All results below come from a machine-learned surrogate that estimates what the named method would give; none is a calculation or measurement. Some random noise has been added.

The ML-predicted HSE06 result for the cluster binding energy (isolated neutral vacancy and dopants minus the neutral cluster) of a single S2Al2V defect in diamond cubic silicon (Fd-3m) is 7.6 eV.
The predicted binding energy of the complex for neutral defects (isolated defects minus complex) for the Cr–Re complex (CrSi–ReSi) in zinc-blende Si₀.₅Ge₀.₅ (ordered alloy structure), using ML-predicted HSE06, is 0.25 eV.
[ML-predicted HSE06] The Eb (neutral pair from neutral constituents, isolated defects minus complex) for substitutional oxygen neighboring substitutional tungsten in diamond cubic elemental silicon (Fd-3m) is 2.76 eV.
Here the association energy (neutral pair from neutral constituents, energy cost of separating the pair) for a Ta-on-Si substitution adjacent to interstitial Hf in zinc-blende SiGe (ordered alloy) is given by ML-predicted HSE06 as 1.51 eV.
